Source of all values: a machine-learned model estimating the named method's output, not calculations or measurements. Some random noise has been added.

Property: incremental binding energy (separate cluster and interstitial minus the combined complex, all neutral); system: an extra oxygen atom between lattice sites bound to a vacancy whose nearest neighbours include three Al in Ge; ML-estimated HSE06 hybrid DFT value: 4.7 eV.
ML-estimated HSE06 hybrid DFT | a vacant site bordered by two Be and one Te in substitutional positions in Si-I (remark: all defects neutral) | total cluster binding energy | about 6.3 eV
For Ag replacing Si adjacent to Sc replacing Si in zincblende Si<sub>0.5</sub>Ge<sub>0.5</sub> (ordered alloy phase), ML-estimated HSE06 hybrid DFT gives the pairing energy (> 0 is attractive) for neutral defects as 1.0 eV.
The ML-estimated HSE06 hybrid DFT number for the binding energy (positive if they attract) (between neutral defects) of Cd on Si's site next to Zn on Si's site in zinc-blende SiGe (F-43m, an ordered alloy) is 0.63 eV.
The ML-estimated HSE06 hybrid DFT functional places the interstitial trapping energy (energy before capture minus energy after, neutral charge states throughout) for Si containing a single manganese interstitial attached to a single N2V defect at about 2.0 eV.
The ML-estimated HSE06 hybrid DFT data give the binding energy (positive if they attract) (between neutral defects) for the (Sr(Ge)–Br(Si)) defect complex in zinc-blende SiGe (F-43m, an ordered alloy) as 3.2 eV.
Estimated association energy for neutral defects (positive if bound) for a Be–Mn defect pair (Be_Ge–Mn_i) in zinc blende SiGe (ordered alloy) (ML-estimated HSE06 hybrid DFT): 1.96 eV.
